Estimates for ideal, clean interfaces

| crystal | functional | remark | work of separation [J/m²] |
|---|---|---|---|
| nickel monoboride (010) (Cmcm)/CaZn2P2(0001) (P-3m1) interface | estimated r²SCAN+rVV10 | this method failed a lab check: work of separation | 1.26 |